Estimated by a model fitted to DFT

{"compound": "orthorhombic hafnium(IV) oxide (HfO2)", "space_group": "Pca2_1", "system": "B-P pair (B_{Hf}–P_{Hf})", "method": "estimated HSE06 hybrid DFT", "Eb (energy cost of separating the pair) for (B_{Hf}–P_{Hf})^0 formed from B_{Hf}^1- + P_{Hf}^1+ [eV]": 1.05}